Estimates for ideal, clean interfaces

With ML-predicted r2SCAN+rVV10, we obtain for an Au(111) coating on anti-rutile-type Ti2N(111) (remark: this method has passed no lab check, and failed one on pairs that react) a work of separation of 2.59 J/m².
Calculations on tetragonal HgCdTe2(100) [zincblende (110)] grown on half-Heusler YNiSb(100) with ML-predicted r2SCAN+rVV10 yield a work of separation of 1.2 J/m².